These calculated values have been blurred a little, so none is exact

1. polar orthorhombic HfO2, Cu interstitial [+1]: approximate r2SCAN energy barrier for diffusion (excluding formation) (along [0 0 1]) 0.83 eV
2. α-Al2O3, single Zn atom replacing Al paired with a single H interstitial at nearest-neighbour distance: approximate HSE06 stabilization energy of the pair in Zn_Al(-1) + H_i(-1) → Zn_Al–H_i(-2) -0.21 eV